Surrogate-model predictions

formula & functional & remark & work of separation [J/m²] \\
\hline
Fm3̄m PbF₂(111)/I4̄2d SiO₂(110) junction & estimated r2SCAN+rVV10 & - & 1.57 \\
film of K(110) on MoB₂(101̄4) & estimated r2SCAN+rVV10 & this method has passed no lab check, and failed one on pairs that react & 1.3 \\
Pm3̄m CoGa(110)/R3̄c Zr₃O(101̄1) junction & estimated r2SCAN+rVV10 & - & 3.08 \\
C2/m Sr₂Ru₃O₁₀(100)/Im3̄m Ta(100) junction & estimated r2SCAN+rVV10 & - & 4.01 \\
P4/mmm CuAu(110)/Fd3̄m MgCu₂(111) junction & estimated r2SCAN+rVV10 & - & 2.91 \\
P63/mmc Tb(10-10) on P-3m1 Nd2O3(01-11) & estimated r2SCAN+rVV10 & this method failed a lab check: work of separation & 1.74 \\
C2/m NbSb₂(001)/P3̄m1 Ba₃MgNb₂O₉(112̄0) junction & estimated r2SCAN+rVV10 & this method failed a lab check: work of separation & 1.6 \\
Im3̄m Li(100)/Pmc2₁ ScAlN₂(100) [wurtzite (11-20)] junction & estimated r2SCAN+rVV10 & this method failed a lab check: work of separation & 1.55 \\
R3̄m PdCoO₂(0001)/Pnma Pt₃Ge₂(001) junction & estimated r2SCAN+rVV10 & - & 3.44 \\
R3̄m Sb₂Te₃(0001)/I4₁/amd CaCrO₄(100) junction & estimated r2SCAN+rVV10 & - & 0.32 \\
Pm3̄n Mo₃Ga(100)/Im3̄m Cr(100) junction & estimated r2SCAN+rVV10 & - & 4.08 \\
Im3̄m Li(100)/Cmcm ZrSi₂(010) junction & estimated r2SCAN+rVV10 & - & 2.49 \\
film of Re(0001) on Na₂O(111) & estimated r2SCAN+rVV10 & this method failed a lab check: a work of adhesion's change between two substrates & 0.56 \\
Cmcm TaB(001)/P6₃/mmc Dy(101̄0) junction & estimated r2SCAN+rVV10 & - & 3.3 \\
Im3̄m Fe(100)/Cmcm V₂B₃(111) junction & estimated r2SCAN+rVV10 & - & 3.95 \\
P6̄m2 MoC(101̄0)/P6/mmm NdGa₂(0001) junction & estimated r2SCAN+rVV10 & - & 3.67 \\
Fd3̄m LiGa(110)/I4/mmm La₂O₂Te(103) junction & estimated r2SCAN+rVV10 & this method failed a lab check: work of separation & 0.73 \\
film of Pb(111) on MoN(0001) & estimated r2SCAN+rVV10 & this method has passed no lab check, and failed one on pairs that react & 1.38 \\
Pm3̄m SrMg(111)/Fm3̄m SrF₂(110) junction & estimated r2SCAN+rVV10 & this method failed a lab check: work of separation & 0.6 \\
P6/mmm YCu5(10-10) on Fm-3m Fe3Al(100) & estimated r2SCAN+rVV10 & - & 3.31 \\
R3̄c LaCuO₃(011̄2)/I4̄ ZnIn₂Te₄(001) junction & estimated r2SCAN+rVV10 & this method failed a lab check: work of separation & 1.36 \\
Pm3̄m LaSn₃(111)/Fm3̄m Rh(111) junction & estimated r2SCAN+rVV10 & - & 3.3 \\
Fm-3m Pt(110) on P63/mcm Sc5Si3(0001) & estimated r2SCAN+rVV10 & - & 5.98 \\
P6̄2m Pd₂Si(112̄1)/Pnma PbBr₂(001) junction & estimated r2SCAN+rVV10 & this method failed a lab check: work of separation & 0.57 \\
Pm3̄m PrMg(100)/F4̄3m BeSe(110) junction & estimated r2SCAN+rVV10 & this method failed a lab check: work of separation & 1.08 \\
P63/mmc SrCuAs(0001) on R-3m Bi2Te2Se(0001) & estimated r2SCAN+rVV10 & - & 0.82 \\
film of Zr(0001) on CaMoO₄(112) & estimated r2SCAN+rVV10 & this method failed a lab check: a work of adhesion's change between two substrates & 2.7 \\
P63/mmc Be(10-10) on R-3c Ga2O3(10-11) & estimated r2SCAN+rVV10 & this method failed a lab check: work of separation & 2.59 \\
Pm3̄m AuZn(111)/Pm3̄m TiRe(111) junction & estimated r2SCAN+rVV10 & - & 4.38 \\
P6/mmm FeSn(0001) on P312 SrGeTeO6(11-20) & estimated r2SCAN+rVV10 & this method failed a lab check: work of separation & 2.49 \\
Pm-3m HfIr3(111) on R-3c Cr2O3(0001) & estimated r2SCAN+rVV10 & this method failed a lab check: work of separation & 2.82 \\
I4/mcm Ir₃Si(101)/R3̄c Ni₃C(011̄2) junction & estimated r2SCAN+rVV10 & - & 4.56 \\